Surrogate-model predictions for possibly hypothetical materials (not calculations)

TlScCl$_{4}$ (P2/c) by ML-DFT-HSE06 → predicted band-gap energy 4.4 eV
NaNbSe$_{3}$ (Pnma) by ML-DFT-HSE06 → predicted band-gap energy 0.5 eV
lanthanum orthoniobate (LaNbO$_{4}$) (Pna2$_{1}$) by ML-DD-r²SCANH with spin-orbit coupling → predicted band-gap energy 5.5 eV
ZnCN2 (Cm) by ML-DFT-HSE06 → predicted band-gap energy 4.2 eV
CrB$_{3}$ (P4/mbm) by ML-GW (G0W0 from r²SCAN) → predicted band-gap energy 0.4 eV
BiHfTaO6 (Pna21) by ML-DFT-HSE06 → predicted band-gap energy 4.5 eV
BaMg$_{3}$(P$_{2}$O$_{7}$)$_{2}$ (P2$_{1}$/c) by ML-DFT-HSE06 → predicted band-gap energy 7.4 eV
Mg3Ga3Ge2TaO14 (P321) by ML-GW (G0W0 from r²SCAN) → predicted band-gap energy 6.1 eV
Tl2LaSbSe4 (R-3m) by ML-DFT-HSE06 → predicted band-gap energy 0.8 eV
Ba$_{2}$CaSe$_{2}$ (P4/mbm) by ML-DFT-HSE06 → predicted band-gap energy 0.0 eV
Sr2DyCu4O8 (Cmmm) by ML-DFT-HSE06 (remark: 4f levels left out) → predicted band-gap energy 0.0 eV
Mn$_{2}$(AsO$_{4}$)(OH) (P-1) by ML-GW (G0W0 from r²SCAN) → predicted band-gap energy 3.8 eV
Bi$_{5}$CoF$_{6}$ (R32) by ML-DFT-HSE06 → predicted band-gap energy 1.5 eV
Na$_{2}$La$_{3}$Cu$_{2}$Au$_{3}$Se$_{10}$ (Ama2) by ML-DFT-HSE06 → predicted band-gap energy 0.8 eV
AlTeH$_{15}$C$_{16}$S (P-1) by ML-DFT-HSE06 → predicted band-gap energy 3.2 eV
Zn$_{2}$Be$_{4}$SeS$_{5}$ (Cm) by ML-DFT-HSE06 → predicted band-gap energy 4.0 eV
Rb$_{2}$RhBr$_{2}$Cl$_{4}$ (I4/mmm) by ML-DFT-HSE06 → predicted band-gap energy 0.2 eV
IrW2Pt2Se4 (Pc) by ML-DFT-HSE06 → predicted band-gap energy 0.0 eV
GeSeS (Pc) by ML-HSE06+D3 → predicted band-gap energy 2.7 eV
Li$_{8}$Th$_{3}$HfTe$_{12}$ (C2) by ML-G0W0 with spin-orbit coupling → predicted band-gap energy 2.0 eV
CuMg (P4/mmm) by ML-DFT-HSE06 → predicted band-gap energy 0.0 eV
Ba$_{2}$SnSe$_{3}$F$_{2}$ (Pnma) by ML-DFT-HSE06 → predicted band-gap energy 2.7 eV
SrCe$_{2}$Se$_{4}$ (I-42d) by ML-DFT-HSE06 → predicted band-gap energy 2.7 eV
Na$_{2}$NiSeS (Cmc2$_{1}$) by ML-G0W0 with spin-orbit coupling → predicted band-gap energy 1.8 eV